ML-DFT-r2SCAN predicts that the lanthanum yttrium nitride La5YN5 [C2/m, monoclinic] has a bulk modulus of 104 GPa. ML-DFT-r2SCAN gives the actinium lanthanum lead oxide AcLaPb2O7 [Cm, monoclinic] a bulk modulus of 127 GPa. ML-DFT-r2SCAN gives Pt2AgAs [I-4m2] a bulk modulus of 159 GPa. ML-r²SCAN+rVV10 gives the rubidium indium iodide Rb5InI6 [P-1, triclinic] a bulk modulus of 12.3 GPa. ML-r²SCAN+rVV10 predicts that the yttrium indium sulfide Y6InS4 [Cmcm, orthorhombic] has a bulk modulus of 85 GPa. ML-DFT-PBEsol predicts that intermetallic LaNb2Sn4 [I4/mmm, tetragonal] has a bulk modulus of 100 GPa. ML-DFT (LDA) predicts that Li2SrGa2O2N2 [P42/m] has a bulk modulus of 123 GPa. ML-r²SCAN+rVV10 predicts that Ba(OH)S·4H2O [P-1, triclinic] has a bulk modulus of 32.1 GPa. ML-DFT-r2SCAN predicts that Ti2ScMgCN3 [P4/mmm, tetragonal] has a bulk modulus of 232 GPa. ML-r²SCAN+rVV10 gives Ba2BiAlTe5 [Cmc21] a bulk modulus of 31.9 GPa. ML-DFT-r2SCAN predicts that Ca5Cu2Pt4Rh2Au3 [R-3m] has a bulk modulus of 116 GPa. ML-DFT-r2SCAN gives intermetallic TiPdPtZn [I-4m2, tetragonal] a bulk modulus of 194 GPa. ML-r²SCAN+rVV10 predicts that the yttrium aluminum selenide Y2AlSe [P63/mmc, hexagonal] has a bulk modulus of 67 GPa. ML-DFT-r2SCAN predicts that Ag5In4Cd4Mg5Li2 [Cmce, orthorhombic] has a bulk modulus of 60 GPa. ML-DFT-r2SCAN gives intermetallic Ir3Os [Fm-3m, cubic] a bulk modulus of 367 GPa. ML-r²SCAN+U predicts that the magnesium gallium vanadium oxide MgGa8V7O24 [P-3m1, trigonal] has a bulk modulus of 206 GPa. ML-DFT-r2SCAN predicts that MoGa2O6 [Pmn21] has a bulk modulus of 171 GPa. ML-r²SCAN+rVV10 gives Sm2Fe2CoBi4O6 [P4/mbm] a bulk modulus of 86 GPa. ML-DFT-r2SCAN gives CaY2HfSe6 [Fdd2] a bulk modulus of 44.9 GPa. ML-r²SCAN+rVV10 gives Mg2VN3 [C2/c] a bulk modulus of 164 GPa. ML-r²SCAN+U+rVV10 gives V2BeCl2F3 [C2/m, monoclinic] a bulk modulus of 30.2 GPa. ML-r²SCAN+rVV10 gives the cobalt manganese selenide CoMnSe3 [P6322, hexagonal] a bulk modulus of 72 GPa. ML-DFT-r2SCAN gives CdTa4S8 [P63/mmc] a bulk modulus of 64 GPa. ML-DFT-r2SCAN predicts that intermetallic Y2Mg3Ag3 [R3m, rhombohedral] has a bulk modulus of 61 GPa. ML-DFT-r2SCAN gives WMgSiN4 [R3, rhombohedral] a bulk modulus of 133 GPa. ML-DFT-r2SCAN gives intermetallic YPd5Bi2 [P4/mmm, tetragonal] a bulk modulus of 92 GPa. ML-r²SCAN+rVV10 predicts that ordered SrS0.25Se0.75 [P1, triclinic] has a bulk modulus of 46.1 GPa. ML-DFT-r2SCAN gives intermetallic Mn3Ir [Cmmm, orthorhombic] a bulk modulus of 138 GPa. ML-DFT-r2SCAN gives Ti2B2N [P63/mmc, hexagonal] a bulk modulus of 272 GPa. ML-DFT-r2SCAN gives BiPCr2S6 [P21/m, monoclinic] a bulk modulus of 39.9 GPa. ML-DFT-r2SCAN predicts that Zr8Si29Se2S3 [P63/mmc] has a bulk modulus of 73 GPa. ML-r²SCAN+rVV10 predicts that the scandium aluminum oxide ScAlO5 [C2/m, monoclinic] has a bulk modulus of 136 GPa.